# Properties predicted by machine learning for materials that may not exist

AgFeVO4 (silver iron vanadium oxide) [Pnma, No. 62] | ML-HSE06 hybrid DFT | optical dielectric constant: 4.9
CaHfTa2O8 (calcium hafnium tantalum oxide) [Cmmm, No. 65] | ML-HSE06, on the structure from r2SCAN+U | optical dielectric constant: 4.3
Hf7O11N2 [P1] | ML-HSE06 hybrid DFT | optical dielectric constant: 4.7
intermetallic CsRbCa2Bi2 [P4mm, No. 99] | ML-r2SCAN and r2SCAN+rVV10 | optical dielectric constant: 6.2
Sr3Ac2Ga2SO8 [I-4, No. 82] | ML-r2SCAN and HSE06 | optical dielectric constant: 3.9
Mg2BiSbO6 [C2/m] | ML-HSE06 hybrid DFT | optical dielectric constant: 4.0
RbYBe2F8 (rubidium yttrium beryllium fluoride) [C2/m, No. 12] | ML-HSE06 hybrid DFT | optical dielectric constant: 1.9
Ag2BAsS4 [Pmn21, No. 31] | ML-HSE06 hybrid DFT | optical dielectric constant: 7.4
AgGa5S8 (silver gallium sulfide) [P-42m, No. 111] | ML-HSE06 hybrid DFT | optical dielectric constant: 5.4
Li4C3 (lithium carbide) [C2/m, No. 12] | ML-r2SCAN meta-GGA | high-frequency dielectric constant ε_∞ (r2SCAN): 5.3
Cs2B2S3O13 [P21/c] | ML-r2SCAN meta-GGA | high-frequency dielectric constant ε_∞ (r2SCAN): 2.3
MnAs2O4 [P21/c, No. 14] | ML-HSE06 hybrid DFT | optical dielectric constant: 3.4